TiSc₂Na₃S₆ (C2/m) was studied in ML-DFT-r2SCAN, where its optical dielectric constant equals 5.91.
Within ML-DFT-HSE06, SnTh₂Te₅Se (I-42d) is found to have an optical dielectric constant of 13.0.
W₃Ga₂K₂TeO₁₆ (P2) was studied in ML-DFT-r2SCAN, where its r2SCAN electronic dielectric constant equals 3.78.
CaSr₅Te₆ (C2/m) was studied in ML-r2SCAN and r2SCAN+rVV10, where its optical dielectric constant equals 5.46.
Within ML-DFT-HSE06, Ir₁₆ZnSr₇O₄₈ (P31m) is found to have an optical dielectric constant of 7.68.
Within ML-DFT-r2SCAN, SnNiS₃ (R-3) is found to have a r2SCAN electronic dielectric constant of 9.9.
Within ML-DFT-r2SCAN, CoMgS₂ (R3m) is found to have a r2SCAN electronic dielectric constant of 5.69.
Sc₃YK₄Te₁₆ (C2/c) was studied in ML-r2SCAN and r2SCAN+rVV10, where its optical dielectric constant equals 9.6.
Within ML-DFT-r2SCAN, W₂Sc₂Mg₂NaKN₈ (Pna2₁) is found to have a r2SCAN electronic dielectric constant of 5.16.
Ca2CdFe2Cu2Se2O5 (P1) was studied in ML-r2SCAN and PBEsol+U, where its optical dielectric constant equals 8.5.
Within ML-DFT-r2SCAN, RuY₂O₇ (P2₁) is found to have an optical dielectric constant of 7.02.
CaSc2Se4 (Cccm) was studied in ML-r2SCAN and r2SCAN+rVV10, where its optical dielectric constant equals 7.41.
Within ML-PBEsol+U, SnZr₂O₆ (Pbcn) is found to have an optical dielectric constant of 4.82.
Within ML-DFT-r2SCAN, Y7GaP8 (F-43m) is found to have a r2SCAN electronic dielectric constant of 11.1.
Sn₃HfSe₈ (R-3m) was studied in ML-r2SCAN and r2SCAN+rVV10, where its optical dielectric constant equals 9.2.
Within ML-DFT-r2SCAN, Tl₂P₂S₆ (Immm) is found to have an optical dielectric constant of 5.36.
Within ML-DFT-HSE06, Pd₃NiS₄ (P4₂/m) is found to have an optical dielectric constant of 13.2.
Within ML-DFT-r2SCAN, LiIn2AsTe2 (I-4m2) is found to have a r2SCAN electronic dielectric constant of 8.1.
Within ML-DFT-HSE06, As2O5 (C2/c) is found to have an optical dielectric constant of 3.70.
Within ML-HSE06, on the structure from r2SCAN+rVV10, BaSrS2O6 (C2/c) is found to have a high-frequency dielectric constant (HSE06) of 2.77.
Within ML-DFT-HSE06, AlSbO4 (I41md) is found to have an optical dielectric constant of 3.58.
Ba2SrLu6O12 (R-3c) was studied in ML-DFT-r2SCAN, where its optical dielectric constant equals 4.03.
barium trimolybdate (BaMo₃O₁₀) (P31m) was studied in ML-HSE06, on the structure from r2SCANh, where its high-frequency dielectric constant (HSE06) equals 4.15.
Within ML-DFT-r2SCAN, Lu2Hf2O7 (Amm2) is found to have a r2SCAN electronic dielectric constant of 4.14.
Within ML-DFT-r2SCAN, Cs₃SiTc₃O₁₄ (I4₁/a) is found to have a r2SCAN electronic dielectric constant of 2.67.
Within ML-DFT-r2SCAN, Ge2Bi2Sb4Te3Se8 (P-1) is found to have an optical dielectric constant of 19.0.
RaBaO₄ (Pnma) was studied in ML-DFT-r2SCAN, where its optical dielectric constant equals 3.43.
Within ML-DFT-r2SCAN, AlGaGe₂Se₂ (R3m) is found to have a r2SCAN electronic dielectric constant of 8.6.
Ti₄NiMgO₁₀ (Amm2) was studied in ML-DFT-HSE06, where its optical dielectric constant equals 4.68.
V₂NbTi₃Sr₃O₁₅ (C2/c) was studied in ML-DFT-HSE06, where its optical dielectric constant equals 5.61.
SnCdCaO₄ (Imma) was studied in ML-DFT-r2SCAN, where its optical dielectric constant equals 3.75.
K2CeBiS4 (P2/m) was studied in ML-r2SCAN and r2SCAN+rVV10, where its optical dielectric constant equals 5.29.